AlGeON glass (42.6 at.% Al, 5.3 at.% Ge, 7.8 at.% O and 44.4 at.% N) | ML-r2SCAN+rVV10 (remark: a learned potential made the glass) | Young's modulus: 222 GPa
CuSi2PtO6 (Amm2) | ML-r2SCAN+U | predicted bandgap energy: 1.6 eV
tetragonal ZrSnO3 (100) (I4/m, No. 87), from the bulk band edges | ML-r2SCAN+U | ionisation energy: 5.2 eV
1L-WS2 on an As(0001) electrode | ML-r2SCAN+rVV10 | rigid work of separation: 0.3 J/m^2
Re(0001) on HfSiO4(101) (zircon structure) | ML-r2SCAN+rVV10 with HSE06 band edges | φ_Bn: 3.5 eV
cubic Pt (Fm-3m, No. 225), single cobalt impurity atom | ML-DFT (r2SCAN) | solution energy relative to the elemental solute: -0.6 eV
rhombohedral SrCaSe2 (10-110) (R-3m, No. 166) | ML-r2SCAN+rVV10 | ionisation energy: 4.8 eV
monolayer ZrNCl on Ag(111) | ML-r2SCAN+rVV10 with HSE06 band edges (remark: this method failed a lab check) | φ_Bn: 0.1 eV